A machine-learned model estimated all of the following values to approximate the stated functional; they are not calculations or measurements. Some random noise has been added.

The Eb (energy released on pairing) for neutral pair from neutral constituents that ML-DFT-HSE06 assigns to the bismuth–aluminum complex (Bi_{O}–Al_{i}) in beta-Ga2O3 is 0.5 eV.
For reference, the ML-DFT-HSE06 binding energy (positive if they attract) (between neutral defects) for a C_O-Zr_In pair in bixbyite indium(III) oxide (No. 206) is 0.67 eV.
With exchange and correlation described by ML-DFT-HSE06, the association energy (neutral defects, energy cost of separating the pair) for a defect pair of Cr in an interstitial position and In incorporated on the Al sublattice in rhombohedral AlLaO3 is 0.9 eV.
The ML-r²SCAN+rVV10 result for the interfacial work of separation of an interface holding 4.9 atoms of chromium per square nanometre between copper (111) and B-terminated magnesium diboride (101̄4) (aluminium diboride structure) (remark: this method has passed no lab check, and failed one on pairs that react) is about 2.28 J m⁻².
Evaluating the binding energy (positive if they attract) (between neutral defects) for fluorine at an interstitial site complexed with substitutional bromine in diamond cubic silicon (Fd-3m) with ML-DFT-HSE06 gives 2.2 eV.
